Predictions of a model fitted to DFT for known or invented materials:

ML-r2SCAN with HSE06 band edges run on MgCu2 on H-terminated diamond(001) (remark: this method failed a lab check) finished: electron barrier = 4.36 eV
ML-r2SCAN with HSE06 band edges run on Ta2Si on O-terminated diamond(111) (remark: this method failed a lab check) finished: electron barrier = 3.16 eV
ML-r2SCAN with HSE06 band edges run on nickel monophosphide in contact with AlGaN2 (000-1) (remark: this method failed a lab check) finished: electron barrier = 1.33 eV
ML-r2SCAN with HSE06 band edges run on TaRh3 on GaAs(110) (remark: this method failed a lab check) finished: electron barrier = 0.58 eV
ML-r2SCAN with HSE06 band edges run on niobium digermanide in contact with germanium (111) (remark: this method failed a lab check) finished: electron barrier = 0.61 eV
ML-r2SCAN with HSE06 band edges run on tantalum disilicide in contact with gallium nitride (0001) (remark: this method failed a lab check) finished: electron barrier = 0.70 eV
ML-r2SCAN with HSE06 band edges run on YC2 on β-Ga2O3(001) (remark: this method failed a lab check) finished: electron barrier = -0.03 eV
ML-r2SCAN with HSE06 band edges run on VNi2Ga in contact with 4H-SiC (0001) (remark: this method failed a lab check) finished: electron barrier = 1.01 eV
ML-r2SCAN with HSE06 band edges run on vanadium tetraphosphide in contact with silicon (111), with Ga segregation (remark: this method failed a lab check) finished: electron barrier = 0.52 eV
ML-r2SCAN with HSE06 band edges run on YAg in contact with Ga2AsSb (001) (remark: this method failed a lab check) finished: electron barrier = -0.19 eV
ML-r2SCAN with HSE06 band edges run on europium in contact with N-terminated diamond (001) (remark: this method failed a lab check) finished: electron barrier = 3.31 eV
ML-r2SCAN with HSE06 band edges run on PtGa2 in contact with gallium nitride (10-10) (remark: this method failed a lab check) finished: electron barrier = 1.23 eV
ML-r2SCAN with HSE06 band edges run on VNi3 in contact with AlGaSb2 (001) (remark: this method failed a lab check) finished: electron barrier = 0.53 eV
ML-r2SCAN with HSE06 band edges run on thulium in contact with gallium nitride (000-1) (remark: this method failed a lab check; 4f levels left out) finished: electron barrier = 0.33 eV
ML-r2SCAN with HSE06 band edges run on pentaniobium trisilicide in contact with InAlAs2 (110) (remark: this method failed a lab check) finished: electron barrier = 0.45 eV
ML-r2SCAN with HSE06 band edges run on Sc5Pb3 in contact with silicon (111) (remark: this method failed a lab check) finished: electron barrier = 0.21 eV
ML-r2SCAN with HSE06 band edges run on YZn12 in contact with gallium arsenide (001) (remark: this method failed a lab check) finished: electron barrier = 0.46 eV
ML-r2SCAN with HSE06 band edges run on niobium monoxide in contact with gallium phosphide (001) (remark: this method failed a lab check) finished: electron barrier = 1.23 eV
ML-r2SCAN with HSE06 band edges run on Ti2Pd3 on AlN(10-10) (remark: this method failed a lab check) finished: electron barrier = 2.62 eV
ML-r2SCAN with HSE06 band edges run on Hf2Au on 3C-SiC(110) (remark: this method failed a lab check) finished: electron barrier = 0.40 eV
ML-r2SCAN with HSE06 band edges run on dirhodium phosphide in contact with silicon (111), with Be segregation (remark: this method failed a lab check) finished: electron barrier = 0.58 eV
ML-r2SCAN with HSE06 band edges run on ZrOs2 in contact with SiGe (001) (remark: this method failed a lab check) finished: electron barrier = 0.51 eV
ML-r2SCAN with HSE06 band edges run on CoPt on Si(001), with segregated C (remark: this method failed a lab check) finished: electron barrier = 0.67 eV
ML-r2SCAN with HSE06 band edges run on ScAg4 in contact with aluminum nitride (10-10) (remark: this method failed a lab check) finished: electron barrier = 2.42 eV
ML-r2SCAN with HSE06 band edges run on MgPd in contact with gallium nitride (000-1) (remark: this method failed a lab check) finished: electron barrier = 1.18 eV
ML-r2SCAN with HSE06 band edges run on La2Ni3 in contact with gallium antimonide (110) (remark: this method failed a lab check) finished: electron barrier = 0.30 eV
ML-r2SCAN with HSE06 band edges run on Hf5Sn3 on ZnO(10-10) (remark: this method failed a lab check) finished: electron barrier = -0.33 eV
ML-r2SCAN with HSE06 band edges run on Nb3Au on c-BN(001) (remark: this method failed a lab check) finished: electron barrier = 3.46 eV
ML-r2SCAN with HSE06 band edges run on TiAl2 in contact with gallium arsenide (110) (remark: this method failed a lab check) finished: electron barrier = 0.40 eV
ML-r2SCAN with HSE06 band edges run on ScNi2 in contact with β-Ga2O3 (100) (remark: this method failed a lab check) finished: electron barrier = 0.09 eV
ML-r2SCAN with HSE06 band edges run on Ca2In in contact with 4H-SiC (0001) (remark: this method failed a lab check) finished: electron barrier = 1.19 eV
ML-r2SCAN with HSE06 band edges run on V on GaN(000-1) (remark: this method failed a lab check) finished: electron barrier = 0.65 eV